Estimated by a model fitted to DFT

{"compound": "beta-gallium sesquioxide", "space_group": "C2/m", "system": "In–C defect pair (In_Ga–Cᵢ)", "method": "ML-predicted HSE", "binding energy (positive if they attract) (Fermi level at the conduction band's bottom) [eV]": 0.12}
{"compound": "BN", "space_group": "F-43m", "system": "Sb on B's site next to interstitial H", "method": "ML-HSE", "binding energy (positive if they attract) (Sb_B(+2) + H_i(+1) → Sb_B–H_i(+3)) [eV]": -1.11}
{"compound": "orthorhombic disilicon dinitride oxide", "space_group": "Cmc2₁", "system": "Hf–vacancy defect pair (HfSi–VN)", "method": "ML-predicted HSE", "binding energy (positive if they attract) (Hf_Si(0) + v_N(+1) → Hf_Si–v_N(+1)) [eV]": 1.26}
{"compound": "zinc-blende ZnTe", "system": "Al–vacancy defect pair (AlZn–VTe)", "method": "ML-estimated HSE", "binding energy (positive if they attract) (between neutral defects) [eV]": 0.16}
{"compound": "zinc-blende ZnSe", "system": "Hf–In defect pair (HfZn–InZn)", "method": "estimated HSE", "binding energy (positive if they attract) (Hf_Zn(0) + In_Zn(+1) → Hf_Zn–In_Zn(+1)) [eV]": 0.16}
{"compound": "wurtzite ZnO", "space_group": "P63mc", "system": "Sn on Zn's site next to interstitial Zn", "method": "ML-predicted HSE", "binding energy (positive if they attract) (Sn_Zn(+2) + Zn_i(+2) → Sn_Zn–Zn_i(+4)) [eV]": -1.9}
{"compound": "wurtzite gallium mononitride", "space_group": "P6₃mc", "system": "Mg–Re defect pair (MgGa–ReGa)", "method": "ML-estimated HSE", "binding energy (positive if they attract) (Mg_Ga(-1) + Re_Ga(+1) → Mg_Ga–Re_Ga(0)) [eV]": 0.62}
{"compound": "theta-aluminum(III) oxide", "system": "Ca–vacancy defect pair (CaAl–VO)", "method": "ML-HSE", "binding energy (positive if they attract) (Ca_Al(-1) + v_O(0) → Ca_Al–v_O(-1)) [eV]": 0.62}